Q: What does ML-HSE06 + spin-orbit coupling give for In0.25Ga0.75As0.0625P0.9375/Al0.9375Ga0.0625As0.125P0.875 on GaAs(001) (remark: this method failed a lab check)?
A: The conduction band offset ΔE_c (positive if lower in the first layer) is -0.48 eV.